crystal & symmetry & method & formation energy from the elements [eV atom⁻¹] \\
\hline
Li7Fe2Ag9Zn6 & P-62m & ML-DFT-r2SCAN & -0.06 \\